compound, functional, remark, Schottky barrier to the conduction band [eV]
titanium ditelluride/1L MoSSe (Se side down) contact, ML-r²SCAN+rVV10 with HSE06 band edges, this method failed a lab check, 1.32